compound, symmetry, theory, result
Ca2CoSeO6, "P21/c, #14", ML-HSE06, electronic permittivity 4.0
cubic zirconium tungstate, "P213, #198", ML-r2SCAN, electronic permittivity by r2SCAN 3.5
Tl6Cr3FeGe3Cl24, "I41md, #109", ML-r²SCAN+U+rVV10 and HSE06, electronic permittivity 3.8
CsSnSbTe3, "P21/m, #11", ML-r2SCAN, electronic permittivity by r2SCAN 12